Machine-learning estimates, not calculations

surrogate HSE06 gives Ni$_{i}$–Mg$_{Hf}$ in monoclinic HfO$_2$ [#14] an E$_b$ ((Mg$_{Hf}$-Ni$_{i}$) (q = +1) from Mg$_{Hf}$ (q = -2) + Ni$_{i}$ (q = +3), energy cost of separating the pair) of 2.68 eV.
ML-estimated HSE06 gives Sb$_{Ge}$–Ga$_{Ge}$ in diamond-cubic Ge an E$_b$ ((Ga$_{Ge}$-Sb$_{Ge}$) (q = 0) from Ga$_{Ge}$ (q = -1) + Sb$_{Ge}$ (q = +1), energy cost of separating the pair) of 0.44 eV.
ML-predicted HSE06 predicts that Ga$_{i}$–Be$_{i}$ in wurtzite GaN has an E$_b$ ((Be$_{i}$-Ga$_{i}$) (q = +1) from Be$_{i}$ (q = +2) + Ga$_{i}$ (q = +1) + 2 e⁻, energy cost of separating the pair) of 0.7 eV.
estimated HSE06 gives O on N's site next to Sr on Al's site in wurtzite AlN [P63mc] an E$_b$ (neutral pair from neutral constituents, energy cost of separating the pair) of 5.71 eV.
ML-HSE06 predicts that V$_{B}$–Ga$_{B}$ in h-BN [#194] has an E$_b$ (neutral pair from neutral constituents, energy cost of separating the pair) of 2.2 eV.
ML-HSE06 predicts that Ta$_{Si}$–Pt$_{Si}$ in Si-I has an E$_b$ ((Pt$_{Si}$-Ta$_{Si}$) (q = -1) from Pt$_{Si}$ (q = -1) + Ta$_{Si}$ (q = 0), energy cost of separating the pair) of 1.12 eV.
surrogate HSE06 gives Cd on Ga's site next to interstitial Ga in β-Ga2O3 [C2/m] an E$_b$ ((Cd$_{Ga}$-Ga$_{i}$) (q = 0) from Cd$_{Ga}$ (q = -1) + Ga$_{i}$ (q = +1), energy cost of separating the pair) of 0.76 eV.
ML-HSE06 gives Co$_{i}$–Hf$_{Zn}$ in ZnTe (zinc telluride) [#216] an E$_b$ ((Hf$_{Zn}$-Co$_{i}$) (q = +3) from Hf$_{Zn}$ (q = +2) + Co$_{i}$ (q = +1), energy cost of separating the pair) of -0.58 eV.
ML-HSE06 predicts that Sn$_{Ge}$–Ga$_{Ge}$ in argutite (GeO$_2$) has an E$_b$ ((Ga$_{Ge}$-Sn$_{Ge}$) (q = 0) from Ga$_{Ge}$ (q = 0) + Sn$_{Ge}$ (q = 0), energy cost of separating the pair) of 0.02 eV.
ML-estimated HSE06 predicts that Sn$_{Zn}$–Re$_{Zn}$ in zinc-blende ZnSe has an E$_b$ ((Re$_{Zn}$-Sn$_{Zn}$) (q = 0) from Re$_{Zn}$ (q = 0) + Sn$_{Zn}$ (q = 0), energy cost of separating the pair) of 0.35 eV.
estimated HSE06 gives a complex of Zn-site B and Zn-site P in zincite (zinc(II) oxide) an E$_b$ (neutral pair from neutral constituents, energy cost of separating the pair) of 0.06 eV.
surrogate HSE06 predicts that N$_{i}$–F$_{i}$ in cubic Y$_2$O$_3$ has an E$_b$ (n-type limit, E$_F$ = E$_c$, energy cost of separating the pair) of -0.42 eV.